Cr(110) deposited on NaTaO3(001) by ML-r2SCAN+rVV10 with HSE06 band edges → E_c − E_F at the interface 0.0 eV
Rh(001) deposited on CdF2(110) by ML-r2SCAN+rVV10 with HSE06 band edges → E_c − E_F at the interface 0.9 eV
Ba(110) deposited on Ta2O5(111) by ML-r2SCAN+rVV10 with HSE06 band edges → E_c − E_F at the interface 0.4 eV
TiN(001) on LaOBr(001) (matlockite structure) by ML-r2SCAN+rVV10 with HSE06 band edges → E_c − E_F at the interface 0.5 eV
Ni(001) deposited on ZnTiO3(10−14) by ML-r2SCAN+rVV10 with HSE06 band edges → E_c − E_F at the interface 1.5 eV
Pd(111) deposited on SnO(001) by ML-r2SCAN+rVV10 with HSE06 band edges → E_c − E_F at the interface -0.1 eV
Os(0001) deposited on BaO-terminated BaZrO3(001) by ML-r2SCAN+rVV10 with HSE06 band edges → E_c − E_F at the interface 2.4 eV
Hf(0001) deposited on 4H-structured SiC(10−10) by ML-r2SCAN+rVV10 with HSE06 band edges → E_c − E_F at the interface 1.4 eV